# Learned estimates of DFT results for real and hypothetical materials (not calculations)

1. AgGe12O2H8Cl in C2: ML-r2SCAN+rVV10 E_CB2 − E_CB1 0.2 eV
2. Cs2NaPF6 in P1: ML-r2SCAN meta-GGA E_CB2 − E_CB1 0.4 eV
3. Gd2Se3O12 in P-42_1m: ML-r2SCAN meta-GGA E_CB2 − E_CB1 0.4 eV
4. RaSnSe2 in Pbca: ML-r2SCAN+rVV10 E_CB2 − E_CB1 0.0 eV
5. H4Si3O4 in P2_1: ML-r2SCAN+rVV10 E_CB2 − E_CB1 0.2 eV
6. Ca5Ag2BiMoO11 in C2: ML-r2SCAN meta-GGA E_CB2 − E_CB1 1.6 eV
7. TlRb2CdBr5 in I4/mcm: ML-r2SCAN+rVV10 E_CB2 − E_CB1 0.4 eV
8. Sr2MgS3 in R3m: ML-r2SCAN+rVV10 E_CB2 − E_CB1 0.9 eV
9. N2Se3Cl2 in P2_1: ML-r2SCAN+rVV10 E_CB2 − E_CB1 0.0 eV
10. Cs3BeBr5 in I4/mcm: ML-r2SCAN+rVV10 E_CB2 − E_CB1 0.6 eV
11. BaC2Te2S6 in P-1: ML-r2SCAN+rVV10 E_CB2 − E_CB1 0.4 eV
12. CsSr2AsO5 in Immm: ML-r2SCAN meta-GGA E_CB2 − E_CB1 1.9 eV
13. YTiSbO6 in Cc: ML-r2SCAN meta-GGA E_CB2 − E_CB1 0.1 eV
14. BaZn2Sn3O9 in C2: ML-r2SCAN meta-GGA E_CB2 − E_CB1 3.1 eV
15. TaIrSn in P4_2/mmc: ML-r2SCAN meta-GGA E_CB2 − E_CB1 0.1 eV
16. Co2Sn3Se3 in R-3: ML-r2SCAN meta-GGA E_CB2 − E_CB1 0.0 eV
17. Fr2Zr(PO4)2 in P-3m1: ML-r2SCAN meta-GGA E_CB2 − E_CB1 0.2 eV
18. ZnC2O4·2H2O in C2/c: ML-r2SCAN+rVV10 E_CB2 − E_CB1 0.0 eV
19. Sr4Zr3Ti3O16 in C2: ML-r2SCAN meta-GGA E_CB2 − E_CB1 0.0 eV
20. Sn5H9O2 in P-1: ML-r2SCAN+rVV10 E_CB2 − E_CB1 0.4 eV
21. BaLuSi4N7 in P6_3mc: ML-r2SCAN meta-GGA E_CB2 − E_CB1 0.2 eV
22. PbCl4 in P-1: ML-r2SCAN+rVV10 E_CB2 − E_CB1 0.4 eV
23. FeP4 in C2/c: ML-r2SCAN+rVV10 E_CB2 − E_CB1 0.2 eV
24. Na7AgPd4Te7Se in Cm: ML-r2SCAN+rVV10 E_CB2 − E_CB1 0.4 eV